compound  symmetry  method  shear-wave speed c<sub>s</sub> [km s⁻¹]
lead copper oxide Pb<sub>16</sub>Cu<sub>8</sub>O<sub>23</sub>  P-1, triclinic  ML-DFT-r2SCAN  1.54
cesium tin telluride CsSnTe<sub>3</sub>  Cc, monoclinic  ML-r2SCAN+rVV10  1.185
W-Ir-Cu compound WIr<sub>5</sub>Cu<sub>2</sub>  I4/mmm, tetragonal  ML-DFT-r2SCAN  2.81
Zr-Fe-Cu compound Zr<sub>4</sub>Fe<sub>3</sub>Cu<sub>16</sub>  P4/mmm, tetragonal  ML-DFT-r2SCAN  2.44
DyAsS3  P21/m  ML-r2SCAN+rVV10  2.37
Zn3Te2Po  P21/m  ML-r2SCAN+rVV10  1.75
calcium ruthenium selenide CaRu<sub>4</sub>Se<sub>7</sub>  Pmn2<sub>1</sub>, orthorhombic  ML-r2SCAN+rVV10  2.12
Sr-Co-Al compound SrCoAl<sub>4</sub>  Pmma, orthorhombic  ML-DFT-r2SCAN  3.74
CaNi2Mg  P63/mmc  ML-DFT-r2SCAN  2.67
Sc-Pd-Ir compound Sc<sub>4</sub>PdIr<sub>3</sub>  P4/mmm, tetragonal  ML-DFT-r2SCAN  2.38
Pd<sub>7</sub>BiP<sub>2</sub>Te<sub>2</sub>  I4/mmm, tetragonal  ML-DFT-r2SCAN  1.91
ordered Al<sub>4.5</sub>Ga<sub>0.5</sub>Sn  P2<sub>1</sub>/c, monoclinic  ML-DFT-r2SCAN  2.25
Sr-Pd-Pt-In compound Sr<sub>2</sub>PdPt<sub>3</sub>In<sub>4</sub>  P-4m2, tetragonal  ML-DFT-r2SCAN  1.21
C<sub>9</sub>H<sub>6</sub>N<sub>6</sub>  P-1, triclinic  ML-r2SCAN+rVV10  2.11
hafnium carbide Hf<sub>3</sub>C  I4/mmm, tetragonal  ML-DFT-r2SCAN  2.58
Fe<sub>6</sub>Te<sub>5</sub>Rh  Cmmm, orthorhombic  ML-DFT-r2SCAN  1.64
Zr-Cu-Au compound Zr<sub>2</sub>Cu<sub>2</sub>Au  I4/mmm, tetragonal  ML-DFT-r2SCAN  2.15
CuLa3Zn2  P4/mmm  ML-DFT-r2SCAN  1.90
scandium ruthenium aluminum silicide Sc<sub>3</sub>RuAl<sub>3</sub>Si<sub>2</sub>  P-62m, hexagonal  ML-DFT-r2SCAN  4.56
Y-Sc-Ni-Rh compound Y<sub>3</sub>Sc<sub>3</sub>NiRh<sub>2</sub>  R32, rhombohedral  ML-DFT-r2SCAN  1.59
radium zirconium titanium oxide Ra<sub>2</sub>ZrTiO<sub>6</sub>  P2<sub>1</sub>/c, monoclinic  ML-DFT-r2SCAN  3.45
CsLuSbO<sub>7</sub>  Cmmm, orthorhombic  ML-DFT-r2SCAN  2.57
CuMnGe  F-43m  ML-DFT-r2SCAN  2.39
Mg-Au-Pd compound Mg<sub>2</sub>AuPd  P4/mmm, tetragonal  ML-DFT-r2SCAN  1.93